Estimates, from a fitted model

For each compound: ML-estimated Debye temperature [K]; ML-estimated polycrystalline bulk modulus [GPa]; ML-estimated total thermal conductivity [W/(m K)]; ML-estimated melting point [kelvin]; ML-estimated highest phonon frequency [cm⁻¹]
cubic Cu3PTe4 (P-43m) is 220, 56, 3.5, 894, 299
NbFeAu is 310, 196, 17, 1596, 244
Mg5Ge16S10 is 310, 45.2, 4.0, 1094, 353
CsPd2S2 is 160, 27.6, 2.5, 1159, 375
AlCu4Er is 330, 113, 34, 1295, 320
Pd0.16Rh0.84 is 440, 253, 120, 1997, 241
As3N5Sr is 390, 82, 6.7, 1235, 981
In4LaRhSi2 is 260, 87, 17, 1268, 320
CoTeC2 is 320, 82, 15, 1235, 1272
GeTa is 320, 185, 13, 1935, 289
cubic CdCuGe (F-43m) is 260, 89, 58, 758, 195
CrAs0.31Sb0.69 is 340, 91, 9, 1351, 268
La0.82Y0.18Ni5 is 360, 135, 32, 1592, 296
cubic Ba0.85Ir4As4.8Bi7.2 (Im-3) is 190, 96, 1.7, 1215, 224
Ag4La2Ru5 is 220, 125, 11, 1407, 261
P4Rb2Zn5 is 300, 44.3, 2.1, 1268, 318
CoSTe is 340, 87, 6.9, 1213, 345
PtF2 is 220, 106, 9, 1049, 466